Output of a DFT surrogate for real and hypothetical materials.

Within ML-HSE06, ScPTe in Pmmn is found to have an estimated Eg of 0.00 eV.

Within ML-r2SCAN, the (001) surface of La3Sb in P42/n is found to have a work function φ of 2.91 eV.

the (201) Ga2SiS5 surface in P4_2/m was studied in ML-r2SCAN+rVV10, where its surface energy equals 0.33 J/m².

Within ML-r2SCAN+rVV10, amorphous Sn43B41Sc16 oxide (remark: a learned potential made the glass) is found to have a Young's modulus E of 100 GPa.

Within ML-r2SCAN+rVV10, zinc peroxide in Pnma is found to have an estimated Eg of 2.04 eV.

ScNiIn2 in Cmcm was studied in ML-r2SCAN, where its intrinsic resistivity at 300 K equals 23.2 μΩ·cm.

an amorphous SiO2/HfO2 stack with an oxide layer whose cations are 50% lanthanum and 50% scandium was studied in ML-r2SCAN (remark: a learned potential made the glass; this method failed a lab check; the HfO2 is largely crystalline), where its ΔVt equals -0.418 V.

Ce5Zr10W3N18 in C2/m was studied in ML-r2SCAN, where its plasma frequency ωp equals 2.51 eV.

the (010) Ti3Mn5 surface in Pbam was studied in ML-r2SCAN, where its surface energy equals 1.97 J/m².

the junction between Ga0.5625In0.4375As and Al0.5625In0.4375As on a (001) InP substrate was studied in ML-HSE06 with spin–orbit coupling (remark: this method failed a lab check), where its valence-band offset (In0.4375Ga0.5625As minus In0.4375Al0.5625As) equals 0.31 eV.

The (113) surface of LiGa2Al in P4/mmm was studied in ML-r2SCAN, where its work function φ equals 3.94 eV.

Within ML-HSE06, Mg3V5O4(AlO3)4 in P1 is found to have an estimated Eg of 1.72 eV.